Surrogate-model predictions

{"compound": "TaN(11-20) [P-6m2] on a Zr5Si3(0001) substrate", "method": "ML-predicted r2SCAN+rVV10", "work of separation [J/m²]": 3.33}
{"compound": "Pnma GeSe(001) on P-43m Cu3NbS4(110)", "method": "ML-predicted r2SCAN+rVV10", "work of separation [J/m²]": 0.51}
{"compound": "Fd-3m TiW(111) [bcc (111)] on C2/c BiO2(100)", "method": "ML-predicted r2SCAN+rVV10", "remark": "this method failed a lab check: work of separation", "work of separation [J/m²]": 7.62}
{"compound": "ZrRu(110) on a ScRh3(100) substrate", "method": "ML-predicted r2SCAN+rVV10", "work of separation [J/m²]": 4.72}
{"compound": "Cu(001) on CoO-terminated delafossite-structured PtCoO2(01−11)", "method": "ML-predicted r2SCAN+rVV10", "remark": "this method has passed no lab check, and failed one on pairs that react", "work of separation [J/m²]": 2.31}
{"compound": "Pt2Si(101) on a MoC(10-11) substrate", "method": "ML-predicted r2SCAN+rVV10", "work of separation [J/m²]": 3.08}
{"compound": "Al(110) on an AgIn5Se8(001) substrate", "method": "ML-predicted r2SCAN+rVV10", "remark": "this method failed a lab check: work of separation", "work of separation [J/m²]": 0.73}
{"compound": "YPt2(100) on a CuBr(100) substrate", "method": "ML-predicted r2SCAN+rVV10", "remark": "this method failed a lab check: work of separation", "work of separation [J/m²]": 1.89}